Properties predicted by machine learning for possibly hypothetical materials (not calculations)

ML-r2SCAN+U gives BaSr3Fe2Bi2O12 [P4/mmm] an E_f of -2.2 eV per atom.
ML-DFT-r2SCAN gives NaY7Ag2Ge6As2P2 [Cm] a predicted band gap of 0.0 eV.